Machine-learning estimates for known or invented materials:

When SrB2Ta2O9 [Cmc21] is calculated with ML-r²SCAN and r²SCAN+rVV10, the total (electronic + ionic) dielectric constant is 23.0. When CrPO4 [Cmcm, orthorhombic] is calculated with ML-r²SCAN+U, with HSE06's ε∞, the total (electronic + ionic) dielectric constant is 7.3. We ran ML-DFT-r2SCAN on BaAgPO4 [P2_1/c, monoclinic] and found that its total (electronic + ionic) dielectric constant is 10.2. We ran ML-DFT-r2SCAN on AgSnF5·H2O [Pc, monoclinic] and found that its total (electronic + ionic) dielectric constant is 6.35. When Li2ZnSiTeSe3 [C2/m, monoclinic] is calculated with ML-r²SCAN+rVV10, the total (electronic + ionic) dielectric constant is 8.1. When Rb2TaCrSCl7 [I-4m2] is calculated with ML-r²SCAN+rVV10 and HSE06, the total (electronic + ionic) dielectric constant is 7.0. When Cd2Si2As3P [C2, monoclinic] is calculated with ML-r²SCANh, the total (electronic + ionic) dielectric constant is 12.3. When Sb2Se2S [R-3m, rhombohedral] is calculated with ML-r²SCAN and r²SCAN+rVV10, the total (electronic + ionic) dielectric constant is 147. We ran ML-r²SCAN+rVV10 and HSE06 on Ti(SeO4)2 [C2/m, monoclinic] and found that its total (electronic + ionic) dielectric constant is 16.4. We ran ML-DFT-r2SCAN on Ga3AgAuSF11 [P-1, triclinic] and found that its total (electronic + ionic) dielectric constant is 7.0. When Bi2Se2S [R3m, rhombohedral] is calculated with ML-r²SCAN and r²SCAN+rVV10, the total (electronic + ionic) dielectric constant is 60.8. When Na3In3Mo2W4O24 [P2_1/c, monoclinic] is calculated with ML-DFT-r2SCAN, the total (electronic + ionic) dielectric constant is 13.8. When KSi2N3 [Cmc21] is calculated with ML-r²SCAN and HSE06, the total (electronic + ionic) dielectric constant is 9.0. When K2Rb2IrO4 [C2/m] is calculated with ML-r²SCAN and HSE06, the total (electronic + ionic) dielectric constant is 8.2. We ran ML-DFT-HSE06 on Ni3Mo2O9 [P21/m] and found that its total (electronic + ionic) dielectric constant is 7.3. We ran ML-r²SCAN and r²SCAN+rVV10 on CuZn6AlTe2S6 [Cm, monoclinic] and found that its total (electronic + ionic) dielectric constant is 9.2. When TlGeSe [P-1, triclinic] is calculated with ML-r²SCAN and r²SCAN+rVV10, the total (electronic + ionic) dielectric constant is 24.8. We ran ML-DFT-HSE06 on NaCaScGeO5 [P-1, triclinic] and found that its total (electronic + ionic) dielectric constant is 12.3. When SrMnF6 [P-31c, trigonal] is calculated with ML-r²SCAN+U and HSE06, the total (electronic + ionic) dielectric constant is 5.64. We ran ML-DFT-HSE06 on Sr5V3O13 [P4_2/nmc, tetragonal] and found that its total (electronic + ionic) dielectric constant is 11.9. When CrSi4O11 [P1, triclinic] is calculated with ML-r²SCAN+U and HSE06, the total (electronic + ionic) dielectric constant is 4.68. When Ba2CdSiGeAs4 [Pmc2_1, orthorhombic] is calculated with ML-r²SCAN and r²SCAN+rVV10, the total (electronic + ionic) dielectric constant is 16.7. We ran ML-r²SCAN and r²SCAN+rVV10 on AgBiTeSe [P6_3mc, hexagonal] and found that its total (electronic + ionic) dielectric constant is 59.0. When AuSc3O6 [Pbca, orthorhombic] is calculated with ML-DFT-HSE06, the total (electronic + ionic) dielectric constant is 17.6. We ran ML-r²SCAN+U and HSE06 on MnFe2Sb2(NbO4)6 [R-3, rhombohedral] and found that its total (electronic + ionic) dielectric constant is 23.6. We ran ML-DFT-r2SCAN on La6Y9Al12In5O48 [P-1] and found that its total (electronic + ionic) dielectric constant is 20.8. When TiTlSnAs3S9 [P2_1, monoclinic] is calculated with ML-r²SCAN+rVV10, the total (electronic + ionic) dielectric constant is 20.9. When CsK2LiCe2O6 [P-6m2, hexagonal] is calculated with ML-DFT-r2SCAN, the total (electronic + ionic) dielectric constant is 16.6. We ran ML-r²SCANh on MgW2O5 [Pbcn, orthorhombic] and found that its total (electronic + ionic) dielectric constant is 13.7. We ran ML-DFT-r2SCAN on La6SeO12 [R-3, rhombohedral] and found that its total (electronic + ionic) dielectric constant is 19.7. When Sr4ZnIn2Bi4Se13 [P2_12_12, orthorhombic] is calculated with ML-r²SCAN and r²SCAN+rVV10, the total (electronic + ionic) dielectric constant is 29.7. We ran ML-r²SCAN and r²SCAN+rVV10 on K3Rb9Ta2Nb6S44 [P2/c, monoclinic] and found that its total (electronic + ionic) dielectric constant is 8.2.